Estimates for ideal, clean interfaces

rutile RuO2 (101)/cubic SrSe (100) stack / surrogate r2SCAN+rVV10 (remark: this method failed a lab check: work of separation) / ideal work of separation (W_sep): 1.1 J m⁻²
R-3m KLaS2(10-14) on I-42m Cu2CdGeTe4(001) / surrogate r2SCAN+rVV10 / ideal work of separation (W_sep): 0.6 J m⁻²
hexagonal Ru (0001)/cubic Si (110) stack / surrogate r2SCAN+rVV10 (remark: this method failed a lab check: work of separation) / ideal work of separation (W_sep): 4.3 J m⁻²
I4/mmm HfH2(101) on R-3m NaLuS2(10-14) / surrogate r2SCAN+rVV10 (remark: this method failed a lab check: work of separation) / ideal work of separation (W_sep): 0.7 J m⁻²
cubic GaN (110)/cubic RbCaF3 (100) stack / surrogate r2SCAN+rVV10 / ideal work of separation (W_sep): 1.1 J m⁻²
cubic PrB6 (111)/cubic HoTe (100) stack / surrogate r2SCAN+rVV10 / ideal work of separation (W_sep): 1.2 J m⁻²
hexagonal LaGa2 (10-11)/cubic ZrN (100) stack / surrogate r2SCAN+rVV10 / ideal work of separation (W_sep): 1.5 J m⁻²
Sr(001) on Y-ended YB2(11−21) (aluminium diboride structure) / surrogate r2SCAN+rVV10 (remark: this method has passed no lab check, and failed one on pairs that react) / separation work: 1 J m⁻²
Cmce Ga(111) on Cmcm VB(001) / surrogate r2SCAN+rVV10 / ideal work of separation (W_sep): 4 J m⁻²
tetragonal La2O2Te (101)/rhombohedral RbYS2 (11-20) stack / surrogate r2SCAN+rVV10 / ideal work of separation (W_sep): 0.8 J m⁻²
tetragonal NbP (101)/orthorhombic BaPd (010) stack / surrogate r2SCAN+rVV10 / ideal work of separation (W_sep): 2 J m⁻²
Mg(0001) on ZrSi(210) (FeB structure) / surrogate r2SCAN+rVV10 (remark: this method has passed no lab check, and failed one on pairs that react) / separation work: 1.8 J m⁻²